Machine-learning estimates, not calculations

La on Ga's site next to O on N's site in wurtzite GaN was studied in estimated HSE06, where its fixed-charge binding energy (q = +1) equals 0.56 eV.
The Zn_C substitutional defect directly beside Ti on the C sublattice in 3C-SiC was studied in surrogate HSE06, where its binding energy of the neutral pair equals 1.29 eV.
Within ML-estimated HSE06, a single Na atom replacing In adjacent to Si on the In sublattice in zinc-blende InP is found to have a binding energy in the neutral charge state of 1.77 eV.
Within estimated HSE06, substitutional Al on the Si sublattice paired with Ba in place of one Si atom in orthorhombic Si2N2O is found to have a charge-neutral pair binding energy of 1.25 eV.
A single H interstitial as a nearest neighbour of Ge substituting for Zn in wurtzite ZnO was studied in estimated HSE06, where its E_B (neutral) equals 0.57 eV.
Substitutional Ga on the Al sublattice next to Nb on the Al site in θ-Al2O3 was studied in ML-predicted HSE06, where its binding energy (positive if they attract) (Ga_Al(0) + Nb_Al(+2) → Ga_Al–Nb_Al(+2)) equals -0.02 eV.
Interstitial Co next to interstitial vanadium (V, which isn't a vacancy) in diamond cubic Si in Fd-3m was studied in ML-HSE, where its binding energy of the complex ((Co<sub>i</sub>–vanadium<sub>i</sub>)<sup>•</sup> formed from Co<sub>i</sub><sup>•</sup> + vanadium<sub>i</sub><sup>×</sup>, > 0 is attractive) equals 0.59 eV.
Li on Hf's site next to Y on Hf's site in monoclinic HfO2 was studied in surrogate HSE06, where its binding energy (positive if they attract) (Li_Hf(+1) + Y_Hf(-1) → Li_Hf–Y_Hf(0)) equals 0.95 eV.
The 1NN complex of a single Ti atom replacing Ga with H at an interstitial site in β-Ga2O3 in C2/m was studied in ML-predicted HSE06, where its binding energy (positive if they attract) (Ti_Ga(+1) + H_i(+1) → Ti_Ga–H_i(+2)) equals -0.39 eV.
Within ML-predicted HSE06, niobium replacing a magnesium atom paired with a cobalt interstitial in rock-salt MgO is found to have a binding energy when E_F lies at the conduction band's bottom of 1.12 eV.
The first-neighbour pair formed by substitutional Hf on the Al site and one Nb atom in place of a host Al atom in wurtzite AlN was studied in ML-HSE06, where its binding energy (positive if they attract) (Hf_Al(+1) + Nb_Al(+1) → Hf_Al–Nb_Al(+2)) equals -0.24 eV.
Within ML-HSE06, a complex of the Fe interstitial and a single Zn atom replacing C at nearest-neighbour separation in diamond is found to have a fixed-charge binding energy for Zn_C(+1) + Fe_i(+1) → Zn_C–Fe_i(+2) of 3 eV.
Within ML-predicted HSE06, Be at a site normally held by Zr next to P at a site normally held by Zr in zircon (ZrSiO4) is found to have a neutral-state association energy of 4.73 eV.
Magnesium replacing a copper atom paired with antimony replacing a copper atom in Cu2O in Pn-3m was studied in ML-HSE06, where its complex binding energy for total charge 0 equals 0.39 eV.
Within ML-predicted HSE06, the first-neighbour pair formed by the H_i defect and Cl occupying one O site in wurtzite BeO in P63mc is found to have a binding energy (positive if they attract) (Cl_O(+1) + H_i(-1) → Cl_O–H_i(0)) of 1.49 eV.
Hf on the Ti site next to substitutional Ti on the O sublattice in rutile TiO2 was studied in estimated HSE06, where its binding energy of the complex formed via Hf_Ti(0) + Ti_O(+4) → Hf_Ti–Ti_O(+4) equals 0.13 eV.
Within estimated HSE06, Be on In's site next to Sc on In's site in InGaZnO4 in P2/m (an ordered alloy) is found to have a neutral complex dissociation energy of 0.11 eV.
Within surrogate HSE06, a single Fe atom replacing Ga as a nearest neighbour of the P monovacancy in zinc-blende GaP is found to have a binding energy (positive if they attract) (Fermi level at the conduction band's bottom) of 0.11 eV.
One N atom in place of a host O atom as a nearest neighbour of B substituting for Ge in α-quartz GeO2 in P3121 was studied in surrogate HSE06, where its energy gain upon B_Ge(0) + N_O(+2) → B_Ge–N_O(+2) equals 2.75 eV.
Ga replacing a Sb atom next to interstitial O in zinc-blende GaSb in F-43m was studied in ML-HSE06, where its binding energy (positive if they attract) (Ga_Sb(-1) + O_i(0) → Ga_Sb–O_i(-1)) equals 0.56 eV.
Within surrogate HSE06, P on Ga's site next to Zr on In's site in CuAu-I ordered InGaAs2 (an ordered alloy) is found to have a pair binding energy for a Fermi level at the conduction band's bottom of 0.2 eV.
Si on B's site next to W on B's site in cubic BAs in F-43m was studied in ML-estimated HSE06, where its binding energy associated with Si_B(+1) + W_B(+1) → Si_B–W_B(+2) equals -0.26 eV.
The nearest-neighbour configuration of one N atom in place of a host Te atom and the F_Te substitutional defect in zinc-blende ZnTe was studied in ML-predicted HSE06, where its neutral-state association energy equals 2.35 eV.
A complex of a Ca atom occupying a Zr site and a Mg atom occupying a Hf site in HfZrO4 in Pc (an ordered alloy) was studied in ML-estimated HSE06, where its binding energy for all-neutral constituents equals 1.34 eV.
Substitutional Nb on the Si sublattice next to a Na interstitial in beta-Si3N4 was studied in ML-estimated HSE06, where its binding energy, neutral complex from neutral partners equals 2.28 eV.
Within ML-estimated HSE06, As on W's site next to interstitial K in 2H-WS2 is found to have a binding energy of the complex formed via As_W(-1) + K_i(+1) → As_W–K_i(0) of 0.67 eV.
Within surrogate HSE06, the nearest-neighbour configuration of one Cl atom in an interstitial position and substitutional Bi on the Ge site in alpha-Ge is found to have a binding energy when E_F lies at the valence band's top of -0.25 eV.
Within ML-estimated HSE06, substitutional Sn on the Si site directly beside Ba at a site normally held by Si in low quartz (SiO2) is found to have a reaction energy gain for Ba_Si(-2) + Sn_Si(0) → Ba_Si–Sn_Si(-2) of 0.13 eV.
B on Si's site next to Se on Ge's site in SiGe, ordered as zinc blende (the real alloy is random) was studied in ML-estimated HSE06, where its binding energy when E_F lies at mid-gap equals 0.81 eV.
Ag on Al's site next to Sb on Al's site in zinc-blende AlAs was studied in surrogate HSE06, where its fixed-charge binding energy (q = 0) equals 1.21 eV.
The V_O-Co_i pair in rhombohedral LaAlO3 in R-3c was studied in ML-predicted HSE06, where its binding energy evaluated at the valence band's top equals -0.46 eV.
Within ML-predicted HSE06, a complex of Se substituting for O and substitutional Y on the Zr sublattice in monoclinic ZrO2 is found to have a fixed-charge binding energy for Se_O(0) + Y_Zr(-1) → Se_O–Y_Zr(-1) of 0.13 eV.